Estimates from a network trained on simulations for possibly hypothetical materials (not simulated directly).

a-Se48Ge18Si15Te10Sb9 was studied in ML-r2SCAN+D3 (remark: a learned potential made the glass), where its formation energy E_f equals -0.2 eV per atom.

Within ML-HSE06 + spin-orbit coupling, In0.5Al0.0625Ga0.4375As/In0.4375Al0.5625As0.75P0.25 on InP(001) (remark: this method failed a lab check) is found to have a barrier height for electrons going from In0.5Al0.0625Ga0.4375As to In0.4375Al0.5625As0.75P0.25 of 0.6 eV.

Within ML-r2SCAN+rVV10, RbBa4P3O (I4/mcm) is found to have a G of 22 GPa.

Within ML-DFT-PBEsol, Sr4AgSn2Pd6 (C2/m) is found to have a B_0 of 69 GPa.

Sr6NbO8 (Fm-3m) was studied in ML-DFT-r2SCAN, where its effective hole mass equals 3.1 m₀.

Within ML-r2SCAN+rVV10 with HSE06 band edges, monolayer HfS2 on Sb(01-12) (remark: this method failed a lab check) is found to have a Schottky barrier Φ_n of 0.3 eV.

NbCu2SiB (P4mm) was studied in ML-DFT-r2SCAN, where its resistivity ρ at 300 K equals 16 micro-ohm cm.

a-ZnO-Ga2O3-HfO2 (20.8 mol% HfO2 and 15.6 mol% Ga2O3, balance ZnO) was studied in ML-r2SCAN+rVV10 (remark: a learned potential made the glass), where its density equals 6.3 g/cc.

Within ML-DFT-r2SCAN, Sr4LaY3In8 (Pmmm) is found to have a plasma frequency of 3.6 eV.

Within ML-DFT-r2SCAN, ZrGe4O10 (P-1) (remark: without LO-TO splitting) is found to have a highest optical phonon frequency at Γ of 849 cm⁻¹.

TeH5C5ClO6 (P-1) was studied in ML-r2SCAN+rVV10, where its predicted energy band gap equals 2.9 eV.

Within ML-r2SCAN+rVV10, Tl2Cd2BSb3O14 (C2/m) is found to have a B_0 of 162 GPa.

Within ML-DFT-r2SCAN, a-ZrO2-PbO-MgO (30 mol% PbO and 15 mol% MgO, balance ZrO2) (remark: a learned potential made the glass) is found to have a static dielectric constant ε_0 of 22.

the TcCl3 bilayer was studied in ML-r2SCAN+rVV10 (remark: this method failed a lab check), where its work of separation equals 0.23 J/m^2.

HfTaC2 (R-3m) was studied in ML-r2SCAN, quasi-harmonic to first order, where its mean linear thermal expansion coefficient at 300 K from r2SCAN equals 6 ppm/K.

Within ML-DFT-r2SCAN, Ca5Nb3O12F (P63/m) is found to have a ΔH_f of -3.3 eV per atom.